Estimated by a model fitted to DFT

Within ML-estimated HSE06, a Lu_In substitution paired with a Se atom occupying an O site in bixbyite In2O3 is found to have a binding energy evaluated at mid-gap of 0.04 eV.